These calculated values have been blurred a little, so none is exact.

Entry for the MgSe2(100) [Pa-3]/SrMg2Sb2(10-11) [P-3m1] interface: approximate r2SCAN+rVV10 with HSE06 band edges CBM of MgSe2 relative to SrMg2Sb2 = 0.37 eV.
We report the approximate r2SCAN meta-GGA E(impurity at interface) − E(impurity in bulk Si) for substitutional Se on Ge or Si sites at the Ge/Si(001) interface (1.69×10¹⁴ per cm²) as 0.0 eV.
The approximate HSE06 hybrid DFT prediction for the metastable (+1/0) donor level below the conduction band of a vacancy–Sn defect pair (v_P–Sn_In) in indium phosphide is about 0.47 eV.
If you need the VBM of ZrNI relative to PbI2 for PbI2 on ZrNI (remark: this method failed a lab check: barrier for holes), approximate r2SCAN+rVV10 with HSE06 band edges gives 1.6 eV.
For a system consisting of interstitial Hf diffusion in monoclinic zirconia (P21/c, no. 14, monoclinic, q = +2), the approximate r2SCAN meta-GGA [1 0 0] migration barrier is about 2.19 eV.
The entry for ScSi on Si(111), with interfacial Ti (remark: this method failed its lab check) records the approximate r2SCAN with HSE06 band edges p-type barrier height as 0.84 eV.
